Machine-learning estimates, not calculations

estimated r²SCAN+rVV10 run on film of I4/mmm TaNi₂ (001) on P6₃mc BeO (101̄0) (remark: this method failed a lab check: work of separation) finished: work of separation W_sep = 1.19 J/m²
estimated r²SCAN+rVV10 run on Fm-3m DyH2(111) on I4/mcm Zr2Ni(101) finished: work of separation W_sep = 2.06 J/m²